Estimated by a model fitted to DFT

According to ML-r2SCAN+rVV10, CuAlSe2(103) (I-42d) deposited on PtF4(110) (Fdd2) has a work of separation of 1.8 J/m².
At the ML-r2SCAN+rVV10 level, P63/mmc Ti2InN(0001) on R3m MoS2(0001) (remark: this method failed a lab check: work of separation) shows a work of separation of 2.94 J/m².